Rough figures, taken from calculations and perturbed at random.

Next is substitutional Sn on the Al or Ga site at the AlAs/GaAs(001) heterointerface (1.56×10¹⁴ atoms/cm²), where approximate HSE06 puts the impurity energy difference (AlAs bulk minus GaAs bulk) at -0.1 eV.
Approximate HSE06 | the complex formed by Sr on the Hf site and C on the O site (SrHf–CO) in o-hafnia (Pca21) | charge-state transition level (3−/4−) referenced to the VBM | 4.97 eV
If approximate PBE0 is used for the complex formed by Ga on the Al site and Cl on the O site (GaAl–ClO) in α-aluminum oxide (R-3c), the resulting charge-state transition level (+/−) referenced to the VBM is 6.9 eV.
For a system consisting of PdCoO2 on a GaAs(110) substrate (remark: this method failed a lab check: a barrier's change between two contacts on one III–V crystal; this method failed a lab check: a barrier's change between two nitrides or other such compounds on Si or Ge), the approximate r2SCAN with HSE06 band edges p-type Schottky barrier height is 0.71 eV.
For the complex formed by Ga on the Cd site and As on the Te site (GaCd–AsTe) in cadmium telluride, approximate HSE06 gives the complex binding energy for neutral defects (isolated defects minus complex) as about 1.82 eV.
System: a crystalline HfWC2/HfO2 gate stack (remark: a learned potential made the glass; doubtful); functional: approximate r2SCAN with HSE06 band edges; p-type Schottky barrier height: 3.71 eV.
If approximate r2SCAN is used for P in the Mo matrix (T = 600 K), the resulting GB segregation free energy is -1.56 eV.
Q: What is the approximate r2SCAN (Ansatz, relaxing) average segregation energy per defect for a (20-21) grain boundary in Ru with O in hole 2? A: -1.10 eV.
Within the approximate r2SCAN approximation, the energy of segregation to the interface from within GaAs for substitutional Se on the As or P site at the In0.5Ga0.5P/GaAs(001) heterointerface (1.56×10¹⁴ atoms/cm²) takes the value -0.1 eV.
The short answer is that the approximate HSE06 metastable charge-state transition level (0/−) under the CBM for the complex formed by Nb on the Ti site and Mg on the Ti site (NbTi–MgTi) in antiferrodistortive STO (remark: sensitive to the host's soft mode; the perfect host can distort, which the reference lacks) is 3.03 eV.
This section concerns W in Ag at 450 K, whose GB segregation energy at the energetically preferred site in approximate r2SCAN is 0.2 eV.
In this work, the three-dimensional migration energy for diffusion of interstitial Sb in zincblende boron nitride (q=+3) (remark: r2SCAN's barrier changed by -0.38 eV from the smaller supercell to the larger, so it may not be converged in the cell's size) at the approximate r2SCAN level is 5.33 eV.
[approximate r2SCAN+rVV10 with HSE06 band edges] The band offset VBM(HfSe2) − VBM(PtSTe) for a PtSTe/HfSe2 van der Waals heterostructure (remark: this method failed a lab check: barrier for holes) is -0.67 eV.
Based on approximate r2SCAN, the three-dimensional migration energy for diffusion of interstitial Sn in gallium phosphide (q=+2) is estimated at about 1.51 eV.
Q: What is the approximate r2SCAN charge-state transition level (0/−) referenced to the VBM for the complex formed by S on the O site and Ga on the Si site (SO–GaSi) in quartz (silica) (P3221)? A: about 2.35 eV.
